{"compound": "HoTe(100)/LaMg(110) stack", "method": "ML-r2SCAN+rVV10", "remark": "this method failed a lab check", "separation work [J/m²]": 1.23}
{"compound": "YCuS2(100)/Co2Si(101) stack", "method": "ML-r2SCAN+rVV10", "remark": "this method failed a lab check", "separation work [J/m²]": 1.86}
{"compound": "Mo(110)/Ru(0001) stack", "method": "ML-r2SCAN+rVV10", "remark": "this method failed a lab check", "separation work [J/m²]": 5.94}
{"compound": "CaF2(111)/Pb2ZrTiO6(110) [perovskite (100)] stack", "method": "ML-r2SCAN+rVV10", "remark": "this method failed a lab check", "separation work [J/m²]": 0.88}
{"compound": "Sr2NI(10-11)/Ca3SiO(001) stack", "method": "ML-r2SCAN+rVV10", "remark": "this method failed a lab check", "separation work [J/m²]": 0.62}
{"compound": "YVO4(110)/CaS(100) stack", "method": "ML-r2SCAN+rVV10", "remark": "this method failed a lab check", "separation work [J/m²]": 0.54}
{"compound": "TlInS2(0001)/Cu(111) stack", "method": "ML-r2SCAN+rVV10", "remark": "this method failed a lab check", "separation work [J/m²]": 0.86}
{"compound": "Ag3Sn(100)/Si2N2O(010) stack", "method": "ML-r2SCAN+rVV10", "remark": "this method failed a lab check", "separation work [J/m²]": 1.34}
{"compound": "In(101)/BaMoO3(111) stack, lattice match 4", "method": "ML-r2SCAN+rVV10", "remark": "this method failed a lab check", "separation work [J/m²]": 1.93}
{"compound": "P-3m1 Ag2BaS2(0001) on I-4 Cu2ZnSnS4(100)", "method": "ML-r2SCAN+rVV10", "remark": "this method failed a lab check", "separation work [J/m²]": 0.49}
{"compound": "Co2FeAl(110)/Bi2Te3(0001) stack", "method": "ML-r2SCAN+rVV10", "remark": "this method failed a lab check", "separation work [J/m²]": 1.37}
{"compound": "ThCl4(001)/CuSe2(101) stack", "method": "ML-r2SCAN+rVV10", "remark": "this method failed a lab check", "separation work [J/m²]": 0.30}
{"compound": "TiSe2(0001)/TiIr3(111) stack", "method": "ML-r2SCAN+rVV10", "remark": "this method failed a lab check", "separation work [J/m²]": 1.71}
{"compound": "Pd2Ge(10-10)/InSe(0001) [P63/mmc] stack", "method": "ML-r2SCAN+rVV10", "remark": "this method failed a lab check", "separation work [J/m²]": 0.67}
{"compound": "hexagonal MoS2(0001)/cubic CdSe(110) stack, lattice match 3", "method": "ML-r2SCAN+rVV10", "remark": "this method failed a lab check", "separation work [J/m²]": 0.22}
{"compound": "MgCl2(0001)/Zr5Al3C(0001) stack", "method": "ML-r2SCAN+rVV10", "remark": "this method failed a lab check", "separation work [J/m²]": 0.39}
{"compound": "SrIn2O4(001)/Rb3AuO(100) stack", "method": "ML-r2SCAN+rVV10", "remark": "this method failed a lab check", "separation work [J/m²]": 1.00}
{"compound": "InAs(100)/Zn2V2O7(110) stack", "method": "ML-r2SCAN+rVV10", "remark": "this method failed a lab check", "separation work [J/m²]": 0.55}
{"compound": "Ni2Si(001)/ZrSiO4(110) stack", "method": "ML-r2SCAN+rVV10", "remark": "this method failed a lab check", "separation work [J/m²]": 1.14}
{"compound": "NaCl(110)/NaCl(100) stack", "method": "ML-r2SCAN+rVV10", "remark": "this method failed a lab check", "separation work [J/m²]": 0.34}
{"compound": "Ir4Si5(001)/Bi2Se3(0001) stack", "method": "ML-r2SCAN+rVV10", "remark": "this method failed a lab check", "separation work [J/m²]": 0.94}
{"compound": "YAg(111)/Si3Ge(110) [diamond structure (100)] stack", "method": "ML-r2SCAN+rVV10", "remark": "this method failed a lab check", "separation work [J/m²]": 2.84}
{"compound": "LuIr2(110)/SrGd2O4(001) stack", "method": "ML-r2SCAN+rVV10", "remark": "this method failed a lab check", "separation work [J/m²]": 2.07}
{"compound": "cubic La(111)/Ca(100) stack", "method": "ML-r2SCAN+rVV10", "remark": "this method failed a lab check", "separation work [J/m²]": 1.20}
{"compound": "P63/mmc Mg(0001) on I-42d AgGaS2(110)", "method": "ML-r2SCAN+rVV10", "remark": "this method failed a lab check", "separation work [J/m²]": 1.05}
{"compound": "Amm2 BaTiO3(100) on I-42d CuInSe2(110)", "method": "ML-r2SCAN+rVV10", "remark": "this method failed a lab check", "separation work [J/m²]": 0.71}
{"compound": "HfW2(100)/Zn2PN3(100) stack", "method": "ML-r2SCAN+rVV10", "remark": "this method failed a lab check", "separation work [J/m²]": 3.46}
{"compound": "LaAsTe(001)/TaON(100) stack", "method": "ML-r2SCAN+rVV10", "remark": "this method failed a lab check", "separation work [J/m²]": 1.06}
{"compound": "Fm-3m Al(110) on I4/mmm Ba2HfS4(110), fit 2", "method": "ML-r2SCAN+rVV10", "remark": "this method failed a lab check", "separation work [J/m²]": 0.82}
{"compound": "Pt(111)/YCu5(10-10) stack", "method": "ML-r2SCAN+rVV10", "remark": "this method failed a lab check", "separation work [J/m²]": 4.40}
{"compound": "BaSiO3(001)/Te2SO7(010) stack", "method": "ML-r2SCAN+rVV10", "remark": "this method failed a lab check", "separation work [J/m²]": 0.24}
{"compound": "Pt2Si(101)/Ag2BaGeS4(001) stack", "method": "ML-r2SCAN+rVV10", "remark": "this method failed a lab check", "separation work [J/m²]": 0.99}